ML-r2SCAN gives NbHfGa6 (space group P4/mmm, tetragonal) an elastic modulus of 227 GPa.
ML-r2SCAN predicts that Ta4Ir3Mn (space group P4/mmm, tetragonal) has an interband ε2 at 0.75 eV of 35.3.
ML-r2SCANh gives AgHg2ScTe4 (space group I-42m, tetragonal) a V/N of 34.5 Å^3/atom.
ML-r2SCAN+rVV10 and r2SCAN gives Mg2In2Se2S3 (space group P-3m1) an electron Fröhlich parameter αe of 0.74.
ML-r2SCAN with HSE06 band edges predicts that Al_N in Al11O15N (space group P1, triclinic) (Δμ at the growth limit of lowest defect ΔHf) (remark: further charges may be stable) has a formation energy at the VBM for charge state 0 of 7.29 eV.
ML-r2SCAN gives Sc2Ni6Ge3 (space group P-62m, hexagonal) a smallest intraband plasma frequency of 2.49 eV.
ML-r2SCAN gives CaAuNiAl2 (space group I4mm, tetragonal) a Drude plasma energy (maximum over directions) of 6.04 eV.
ML-r2SCAN+rVV10 predicts that La4N2Se2S (space group C2/m, monoclinic) has a predicted minimum direct band gap with spin-orbit coupling of 1.20 eV.